Neural-network predictions for known or invented materials (not simulated directly).

ML-r2SCAN+rVV10 run on LaMg(110) (Pm-3m)/TaB2(10-12) (P6/mmm) stack finished: contact potential = -1.06 eV
ML-r2SCAN+rVV10 run on Th(111) (Fm-3m)/Pd5B2(201) (C2/c) stack finished: contact potential = -1.15 eV
ML-r2SCAN+rVV10 run on Sn(101) (I4_1/amd)/NbP(001) (I4_1md) stack, lattice match 2 finished: contact potential = 0.02 eV
ML-r2SCAN+rVV10 run on Pnnm NiSb2(010) on Cmcm ZrSi2(010) finished: contact potential = 0.95 eV
ML-r2SCAN+rVV10 run on CuAl(10-1) (C2/m)/YSi2(103) (I4_1/amd) stack finished: contact potential = 0.09 eV
ML-r2SCAN+rVV10 run on Pm-3m LaCd(111) on P21/m MoTe2(001) finished: contact potential = -2.25 eV
ML-r2SCAN+rVV10 run on Hf3AlN(001) (Cmcm)/NdZn(110) (Pm-3m) stack, lattice match 4 finished: contact potential = 0.60 eV
ML-r2SCAN+rVV10 run on Zr3Te(101) (I-4)/PtIn2(110) (Fm-3m) stack finished: contact potential = -1.03 eV
ML-r2SCAN+rVV10 run on Fm-3m Pt(110) on I4/mcm Co3Si(001) finished: contact potential = 0.66 eV
ML-r2SCAN+rVV10 run on NiMnSb(110) (F-43m)/Nb3B4(001) (Immm) stack finished: contact potential = 0.44 eV
ML-r2SCAN+rVV10 run on LaB6(111) (Pm-3m)/Co2B(101) (I4/mcm) stack, lattice match 2 finished: contact potential = -0.62 eV
ML-r2SCAN+rVV10 run on W5Si3(100) (I4/mcm)/SrSn(111) (Cmcm) stack finished: contact potential = 0.97 eV
ML-r2SCAN+rVV10 run on Zr3Al3C5(0001) (P6_3/mmc)/Zr3Te(100) (I-4) stack finished: contact potential = -0.28 eV
ML-r2SCAN+rVV10 run on R-3m As(0001) on P63/mmc Nb4AlC3(0001) finished: contact potential = -0.18 eV
ML-r2SCAN+rVV10 run on YB12(110) (Fm-3m)/CoSi(100) (P2_13) stack finished: contact potential = 0.42 eV
ML-r2SCAN+rVV10 run on PrMg(111) (Pm-3m)/FeSn(0001) (P6/mmm) stack finished: contact potential = -2.12 eV
ML-r2SCAN+rVV10 run on P63/mmc NiSb(10-11) on P21/c MoO2(10-1) finished: contact potential = -0.47 eV
ML-r2SCAN+rVV10 run on IrSi(101) (Pnma)/ScAl3(111) (Pm-3m) stack finished: contact potential = 0.74 eV
ML-r2SCAN+rVV10 run on MgB2(10-11) (P6/mmm)/Y5Si3(10-10) (P6_3/mcm) stack finished: contact potential = 0.54 eV
ML-r2SCAN+rVV10 run on Fm-3m NdTe(100) on P4/mbm V3B2(201) finished: contact potential = -1.50 eV
ML-r2SCAN+rVV10 run on Sn(101) (I4_1/amd)/ZrSiS(001) (P4/nmm) stack finished: contact potential = -0.60 eV
ML-r2SCAN+rVV10 run on In(101) (I4/mmm)/Nb2AlC(0001) (P6_3/mmc) stack finished: contact potential = -0.81 eV
ML-r2SCAN+rVV10 run on YSi2(103) (I4_1/amd)/TiSi(001) (Pnma) stack, lattice match 2 finished: contact potential = 0.37 eV
ML-r2SCAN+rVV10 run on TaNi3(010) (Pmmn)/NbTe4(100) (P4/mcc) stack finished: contact potential = -0.08 eV
ML-r2SCAN+rVV10 run on Im-3m Li(100) on Fd-3m MgCu2(110), fit 2 finished: contact potential = -1.18 eV
ML-r2SCAN+rVV10 run on Ru(0001) (P6_3/mmc)/Ti3SiC2(10-12) (P6_3/mmc) stack finished: contact potential = 0.74 eV
ML-r2SCAN+rVV10 run on PtSi(011) (Pnma)/TiAl(101) (P4/mmm) stack finished: contact potential = 0.60 eV
ML-r2SCAN+rVV10 run on Hf3Si2(100) (P4/mbm)/PtSe2(0001) (P-3m1) stack finished: contact potential = -1.50 eV
ML-r2SCAN+rVV10 run on ZrGe2(010) (Cmcm)/Sb(0001) (R-3m) stack finished: contact potential = -0.59 eV
ML-r2SCAN+rVV10 run on Rh(100) (Fm-3m)/Pt2Si(101) (I4/mmm) stack finished: contact potential = 0.10 eV
ML-r2SCAN+rVV10 run on Fe(100) (Im-3m)/IrO2(110) (P4_2/mnm) stack finished: contact potential = -2.14 eV
ML-r2SCAN+rVV10 run on Fm-3m Pt(111) on I4/mmm In(001) finished: contact potential = 1.79 eV